Formula  Theory  Remark  Electron barrier from the first layer into the second [eV]
AlP0.4375As0.5625/Hg0.3125Mg0.6875S0.9375Te0.0625 heterojunction, coherently strained to (001)-oriented GaP  ML-HSE06+SOC  this method failed a lab check  -0.29
Al0.5In0.5Sb/CdTe0.8125S0.1875 heterojunction, coherently strained to (110)-oriented InSb  ML-HSE06+SOC  this method failed a lab check  -0.29
In0.5Al0.0625Ga0.4375As/InP heterojunction, coherently strained to (001)-oriented In0.25Ga0.75As  ML-HSE06+SOC  this method failed a lab check  0.18
InP/ZnSe0.375Te0.625 on In0.625Al0.375As0.4375P0.5625(001)  ML-HSE06+SOC  this method failed a lab check  0.70
Cd0.5Zn0.5Se/Al0.6875In0.3125As heterojunction, coherently strained to (001)-oriented InP  ML-HSE06+SOC  this method failed a lab check  0.62
In0.125Ga0.875As0.1875Sb0.8125/Al0.9375Ga0.0625As0.0625Sb0.9375 heterojunction, coherently strained to (110)-oriented InAs  ML-HSE06+SOC  this method failed a lab check  0.66
In0.4375Al0.1875Ga0.375P/Zn0.4375Cd0.5625S0.5Te0.5 on GaAs(001)  ML-HSE06+SOC  this method failed a lab check  -0.34
ZnS0.5Te0.5/Al0.125Ga0.875As0.9375Sb0.0625 on GaAs(001)  ML-HSE06+SOC  this method failed a lab check  -0.40
InAs0.75Sb0.25/ZnTe on AlAs0.375Sb0.625(001)  ML-HSE06+SOC  this method failed a lab check  1.49
Ge0.75Si0.25/Ge0.5625Si0.4375 heterojunction, coherently strained to (110)-oriented Si0.25Ge0.75  ML-HSE06+SOC  this method failed a lab check  -0.10
Zn0.6875Mg0.3125S/ZnSe0.8125Te0.1875 on Zn0.6875Mg0.3125S(001)  ML-HSE06+SOC  this method failed a lab check  -0.15
CdSe0.1875S0.8125/GaAs heterojunction, coherently strained to (001)-oriented InAs0.6875P0.3125  ML-HSE06+SOC  this method failed a lab check  0.02